Estimates, from a fitted model

For each compound: ML-estimated band gap [eV]; ML-estimated thermal conductivity [W/(m K)]; ML-estimated volume per atom [Å³]; ML-estimated static dielectric constant
Cs₂Sm₂Sn₂GeSe₉ is 1.78 0.492 31.4 13.0
KI₀.₉₉Br₀.₀₁ is 6.07 2.27 44.0 4.92
CsNdCdSe₃ is 2.49 0.79 32.2 11.7
La₃MgAlS₇ is 3.15 1.18 23.0 16.3
Tl₂AlGaSe₄ is 1.72 0.56 26.3 22.6
RbLiMnTeS is 2.27 1.06 26.7 10.1
GaAsS₄ [#82] is 2.82 2.84 23.4 9.0
RbSr₂P₅O₁₅ is 7.73 1.36 14.25 6.7
Ba₉Lu₆TlAsO₂₀ is 3.88 1.01 17.37 21.1
AgInS₆Sn₂ is 1.61 1.03 22.3 16.4
Zn₀.₇Cd₀.₃Se is 2.29 3.53 24.2 9.2
In₆Lu₂Nb₂PdS₁₈ is 1.37 1.22 22.5 18.6
Li₂CdGeSe₄ is 2.20 2.06 24.3 8.8
KGaHgS₃ is 2.76 0.79 25.4 11.1
Cs₃Bi₀.₀₆Sb₁.₉₄Br₉ is 2.50 0.302 38.0 13.1
CdBiClO₁.₉₉Se₀.₀₁ is 3.04 1.40 18.74 17.0